Estimated by a model fitted to DFT

* zircon-type HfSiO₄, (La(Hf)–Fᵢ) defect complex: estimated HSE pairing energy (positive means attraction) for La(Hf)⁻ + Fᵢ⁻ → (La(Hf)–Fᵢ)²⁻ 0.11 eV
* 4H-SiC, (Ga(Si)–Sn(C)) defect complex: surrogate HSE pairing energy (positive means attraction) for neutral pair from neutral constituents 1.21 eV
* monoclinic ZrO₂ (P2₁/c), (Ti(Zr)–Ti(Zr)) defect complex: ML-estimated HSE pairing energy (positive means attraction) for Ti(Zr)⁰ + Ti(Zr)⁰ → (Ti(Zr)–Ti(Zr))⁰ 0.11 eV
* wurtzite GaN, (Ag(Ga)–C(N)) defect complex: estimated HSE pairing energy (positive means attraction) for Ag(Ga)²⁻ + C(N)⁻ → (Ag(Ga)–C(N))³⁻ -1.42 eV